Estimated by a model fitted to DFT

According to ML-r2SCAN+rVV10, tetragonal Ag₂BaGeS₄(100) covered by fcc Pt(110) (remark: this method failed a lab check: work of separation) has a work per unit area to separate the interface into two free surfaces of 1.7 J/m2. According to ML-r2SCAN+rVV10, Fddd TiSi2(001) on Fm-3m Co2MnSi(211) has a work per unit area to separate the interface into two free surfaces of 4.3 J/m2. At the ML-r2SCAN+rVV10 level, F-43m GaAs(110) on R-3m CaGa2As2(11-20) shows a work per unit area to separate the interface into two free surfaces of 0.9 J/m2. According to ML-r2SCAN+rVV10, P63/mmc Ru2B3(10-12) on Pm-3m Pd3Sn(100) has a work per unit area to separate the interface into two free surfaces of 4.2 J/m2.